# Learned estimates of DFT results (not first-principles results)

tetragonal CrOCl(101) surface (I41/a, tetragonal); ML-r2SCAN+rVV10; E_surf 0.64 J/m2
monoclinic LiBa2InTe4(10-1) surface (P21/m, monoclinic), from the bulk band edges; ML-r2SCAN+rVV10; ionization energy 4.25 eV
NbPtSi on InAlAs2(001); ML-r2SCAN with HSE06 band edges (remark: this method failed a lab check); Schottky barrier height for electrons 0.64 eV
trigonal Sc2MnV3Ga9Ir3 (P3m1, trigonal); ML-r2SCAN; ρ(300 K) 90 μΩ cm
1L BiOBr/Cu(111); ML-r2SCAN+rVV10 with HSE06 band edges (remark: this method failed a lab check); Schottky barrier height for electrons -0.41 eV
orthorhombic FrV2TaTe4 (Ama2, orthorhombic); ML-r2SCAN+rVV10; effective mass of holes 3.7 m_e
rhombohedral Ca3Zn8Al (R3m, rhombohedral); ML-r2SCAN; intraband plasma frequency 4.69 eV
HfW2O6 (P-31m); ML-r2SCAN+U and HSE06; ε_s 21.1